* YAsS (I4/mmm), (112) face: ML-DFT-r2SCAN work function 4.01 eV
* La₆MgTe₈ (Fm3̄m), (210) face: ML-DFT-r2SCAN work function 3.06 eV